However they are worded, all statements below give machine-learned estimates of the named method's results, not calculations or measurements. Some random noise has been added.

Estimated r2SCAN dopant segregation energy for S on a host lattice site at the interface that Si(001) forms with Ca (fcc) (remark: an idealized interface): -4.3 eV.
Property: segregation energy; system: an interface between ScAl3 and Si(110) containing one F atom in an interstitial position (remark: an idealized interface); estimated r2SCAN value: -1.9 eV.
If estimated r2SCAN is used for the Y5Ge3/Si(111) interface with the Li_i defect (remark: an idealized interface), the resulting segregation energy (best interface site versus semiconductor bulk, negative values favour pile-up) is -0.3 eV.
Q: What is the estimated r2SCAN segregation energy per dopant atom for one Se atom in place of a host Si atom at the boundary between Si(110) and a film of EuSi2 (remark: an idealized interface)? A: -3.6 eV.
According to estimated r2SCAN, the interface segregation energy for one Cl atom in an interstitial position at the interface that Ge(110) forms with Ti5Si3 (Mn5Si3 type) (remark: an idealized interface) equals -3.56 eV.
Next is the Ta2AlC/Si(111) interface with the Zn_i defect (remark: an idealized interface), where estimated r2SCAN puts the segregation energy per dopant atom at -1.43 eV.
